- P-4m2 AlGaAs2(112) [zincblende (110)] on P42/mnm ZnF2(110): ML-r2SCAN+rVV10 with HSE06 band edges valence-band edge of AlGaAs2 above that of ZnF2 4.72 eV